Surrogate-model predictions (not calculations)

With ML-HSE06, we obtain for monoclinic Ge3AuSbS5 (Cm) a predicted energy band gap of 1.24 eV.
With ML-r2SCAN, we obtain for monoclinic Sr5Sn2N6 (110) (C2/m) an ionisation energy of 2.85 eV.
With ML-r2SCAN+U, we obtain for MnSiO3 clinopyroxene (010) (from the bulk band edges) an ionisation energy of 6.01 eV.
With ML-r2SCAN, we obtain for Co3Ni3Cu (R-3m) an E_f of 0.03 eV atom⁻¹.